Surrogate-model predictions

## ordered Hf₀.₅Zr₀.₅O₂ (Pc, monoclinic), complex formed by a Ge dopant on a Zr site and K at an interstitial site (Ge_Zr–Kᵢ), ordered alloy
ML-estimated HSE06 results
binding energy (positive if they attract) (Ge_Zr(-2) + K_i(+1) → Ge_Zr–K_i(-1)): 0.87 eV

## HfO2 (Pca21), I on O's site next to Re on Hf's site
surrogate HSE06 results
binding energy (positive if they attract) (I_O(-1) + Re_Hf(-4) → I_O–Re_Hf(-5)): 1.2 eV

## β-gallia (C2/m, monoclinic), complex formed by a Li dopant on a Ga site and a Ga-site vacancy (Li_Ga–V_Ga)
ML-estimated HSE06 results
binding energy (positive if they attract) (Li_Ga(-2) + v_Ga(-2) → Li_Ga–v_Ga(-4)): -0.81 eV

## alpha-quartz silicon dioxide (P3₂21, trigonal), complex formed by a Mg dopant on a Si site and Na at an interstitial site (Mg_Si–Naᵢ)
ML-HSE06 results
binding energy (positive if they attract) (between neutral defects): 6.93 eV